Machine-learning estimates, not calculations

{"compound": "SiC", "space_group": "F-43m", "system": "Fe migration by the vacancy mechanism, 3C, on C's site, paired with a vacancy of C, charge -2", "method": "ML-HSE", "migration barrier [eV]": 4.58}
{"compound": "zinc blende gallium monoarsenide", "system": "P–C defect pair (PGa–CAs)", "method": "estimated HSE", "remark": "shallow levels aren't counted", "(-/0) defect level below the bottom of the conduction band [eV]": 0.19}